Approximate values from a learned model for materials that may not exist

amorphous silicon boron aluminum yttrium oxynitride (Si0.5B0.23Al0.17Y0.1O0.538N0.808) by ML-r2SCAN+rVV10 (remark: a learned potential made the glass) -> density 3.04 g cm⁻³
amorphous silicon zirconium oxynitride (Si0.51Zr0.49O0.898N0.735) by ML-r2SCAN+rVV10 (remark: a learned potential made the glass) -> density 4.25 g cm⁻³
silicon aluminum lanthanum oxynitride glass (Al/(Si+Al+La) = 0.24, La/(Si+Al+La) = 0.16, N/(N+O) = 0.46) by ML-r2SCAN+rVV10 (remark: a learned potential made the glass) -> density 3.64 g cm⁻³
amorphous Si0.49Ti0.27Ba0.24O1.76 by ML-r2SCAN+rVV10 (remark: a learned potential made the glass) -> density 3.57 g cm⁻³
amorphous B0.58Si0.33Zn0.09O1.62 by ML-r2SCAN+rVV10 (remark: a learned potential made the glass) -> density 2.21 g cm⁻³
amorphous Ta0.63Ge0.37O2.31 by ML-r2SCAN+rVV10 (remark: a learned potential made the glass) -> density 6.23 g cm⁻³
amorphous Te0.69Ge0.21Ag0.1 by ML-r2SCAN+rVV10 (remark: a learned potential made the glass) -> density 5.91 g cm⁻³
amorphous Sn0.48P0.31Zn0.21O1.94 by ML-r2SCAN+rVV10 (remark: a learned potential made the glass) -> density 5.01 g cm⁻³
amorphous Mg0.66Zr0.34O1.34 by ML-r2SCAN+rVV10 (remark: a learned potential made the glass) -> density 4.09 g cm⁻³
(ZnO)₀.₅(SnO₂)₀.₃₆(SiO₂)₀.₁₄ glass by ML-r2SCAN+rVV10 (remark: a learned potential made the glass) -> density 5.58 g cm⁻³
amorphous Fe0.68B0.17Nb0.15 by ML-r2SCAN meta-GGA (remark: a learned potential made the glass) -> density 7.65 g cm⁻³
amorphous In76Zn16Sb8 oxide by ML-r2SCAN+rVV10 (remark: a learned potential made the glass) -> density 6.70 g cm⁻³
amorphous hafnium silicon yttrium oxynitride (Hf0.74Si0.2Y0.06O1.743N0.152) by ML-r2SCAN+rVV10 (remark: a learned potential made the glass) -> density 7.93 g cm⁻³
amorphous Si0.46B0.37P0.17O1.9 by ML-r2SCAN+rVV10 (remark: a learned potential made the glass) -> density 2.15 g cm⁻³
amorphous Co0.59B0.17P0.15Fe0.09 by ML-r2SCAN meta-GGA (remark: a learned potential made the glass) -> density 7.66 g cm⁻³
amorphous Al50Si25Y13Hf12 oxide by ML-r2SCAN+rVV10 (remark: a learned potential made the glass) -> density 4.10 g cm⁻³
amorphous Sn36In26Ge22Ga16 oxide by ML-r2SCAN+rVV10 (remark: a learned potential made the glass) -> density 6.03 g cm⁻³
amorphous Si73W7La14P6 by ML-r2SCAN meta-GGA (remark: a learned potential made the glass) -> density 5.02 g cm⁻³
amorphous Si66Ge21B13 oxide by ML-r2SCAN+rVV10 (remark: a learned potential made the glass) -> density 2.49 g cm⁻³
amorphous Hf0.66Nb0.2Lu0.14O2.03 by ML-r2SCAN+rVV10 (remark: a learned potential made the glass) -> density 8.41 g cm⁻³
amorphous Mo0.55Ga0.2Ni0.16B0.09 by ML-r2SCAN meta-GGA (remark: a learned potential made the glass) -> density 9.12 g cm⁻³
amorphous Ni0.86P0.14 by ML-r2SCAN meta-GGA (remark: a learned potential made the glass) -> density 8.47 g cm⁻³
amorphous Si82Ge9Zr9 oxynitride with 82% N by ML-r2SCAN+rVV10 (remark: a learned potential made the glass) -> density 3.39 g cm⁻³
amorphous In0.36Ti0.32Al0.19Ga0.13O1.66 by ML-r2SCAN+rVV10 (remark: a learned potential made the glass) -> density 5.10 g cm⁻³
amorphous Se0.48Te0.43W0.09 by ML-r2SCAN+rVV10 (remark: a learned potential made the glass) -> density 5.27 g cm⁻³
amorphous Ni75Al15W7Si3 oxide by ML-r2SCAN+rVV10 (remark: a learned potential made the glass) -> density 5.36 g cm⁻³
amorphous P11Si11Te65S13 by ML-r2SCAN+rVV10 (remark: a learned potential made the glass) -> density 4.67 g cm⁻³
amorphous Hf87Ba13 oxynitride with 11% N by ML-r2SCAN+rVV10 (remark: a learned potential made the glass) -> density 8.88 g cm⁻³
(HfO₂)₀.₆₂₉(La₂O₃)₀.₁₉₅(Al₂O₃)₀.₀₆₃(TiO₂)₀.₁₁₃ glass by ML-r2SCAN+rVV10 (remark: a learned potential made the glass) -> density 7.38 g cm⁻³
amorphous Nb82Hf18 oxide by ML-r2SCAN+rVV10 (remark: a learned potential made the glass) -> density 4.90 g cm⁻³
amorphous B59Sn41 oxide by ML-r2SCAN+rVV10 (remark: a learned potential made the glass) -> density 4.20 g cm⁻³
amorphous GeSiOx (Ge:Si = 77:23) by ML-r2SCAN+rVV10 (remark: a learned potential made the glass) -> density 3.30 g cm⁻³